In0.5Ga0.5As/AlAs0.8125Sb0.1875 on InP(001) by ML-HSE06 + spin-orbit coupling (remark: this method failed a lab check) → hole barrier from In₀.₅Ga₀.₅As into AlAs₀.₈₁₂₅Sb₀.₁₈₇₅ 0.22 eV
TbIrGe (terbium iridium germanide) (space group Pnma), (101)-oriented surface by ML-r2SCAN → workfunction 2.98 eV